compound  space group  case  theory  remark  result
monoclinic Li6SiP3  #7  -  ML-r2SCAN  -  formation energy -0.74 eV/atom
orthorhombic NiCoTi(PO4)3  #18  -  ML-r²SCAN+U  -  rigidity modulus 55 GPa
ZrSiSe contact to single-layer PbI2  -  -  ML-r²SCAN+rVV10  -  Wad (unrelaxed) 0.21 J m⁻²
orthorhombic TiTeO4  #33  -  ML-r²SCAN+U and HSE06  -  high-frequency dielectric constant 5.36
La2Sn5/Ge(110)  -  -  ML-r2SCAN  -  interfacial energy per unit area (γ_int) 0.27 J m⁻²
57.5In2O3·42.5TiO2 glass  -  -  ML-r²SCAN+rVV10  a learned potential made the glass  density 6.18 g/cm^3
rhombohedral MoCd7As6P7  #146  -  ML-HSE06  -  estimated electronic band gap 0.47 eV
Si4CS6  F-43m  (110) surface  ML-r²SCAN+rVV10  -  IP 5.84 eV
cubic Nb2Cu3Mo9Pd2O36 (111) surface  #201  -  ML-r²SCAN+U  -  surface formation energy 0.54 J m⁻²
SnScS2  P21/m  (100) surface  ML-r²SCAN+rVV10  -  electron work function 4.55 eV
monoclinic MnGeAs2O6  #14  neutral point defect V(O), O-rich  ML-r²SCAN+U  -  formation energy E_f 3.37 eV
orthorhombic Ra3Y2IrO9  #71  -  ML-r²SCAN, with PBEsol+U's ε∞  -  static dielectric constant 28.4
CrIn9Cu3Se15S  P1  -  ML-r²SCAN+rVV10  -  rigidity modulus 15.5 GPa
tetragonal BeSiN2  #119  -  ML-r2SCAN  -  clamped-ion permittivity ε∞ computed with the r2SCAN functional 4.36
cubic ZrNb2Ir  #216  -  ML-r2SCAN  -  Drude plasma energy ħΩ_p 5.22 eV
orthorhombic BaNb2O6  #26  -  ML-r2SCAN  -  static dielectric constant 71